Learned estimates of DFT results for real and hypothetical materials.

C2/m CuAl(11-2) on I-42d CdSnP2(101) by ML-r2SCAN+rVV10 => minimum interfacial distance 2.27 angstrom
triclinic Sm$_2$Ni(SO$_4$)$_2$(HfO$_3$)$_2$ (P$\bar{1}$) by ML-r2SCAN => vibrational Helmholtz energy A$_{vib}$ at 298 K 54 meV atom⁻¹
SiO$_2$(001) [P4$_1$2$_1$2]/SrIn$_2$O$_4$(100) [Pnma] interface by ML-r2SCAN+rVV10 => interface dipole potential step ΔV 2.98 eV
rhombohedral Cu$_2$Ir$_3$Rh$_3$ (R3m) by ML-r2SCAN => Pugh's ductility index (B/G) 2.09